K3AcB2O6 (space group P-3m1)
functional: ML-HSE06
optical dielectric constant: 2.54

V3Cr2Li5O10 (space group Pna21)
functional: ML-r2SCAN+U and HSE06
optical dielectric constant: 4.75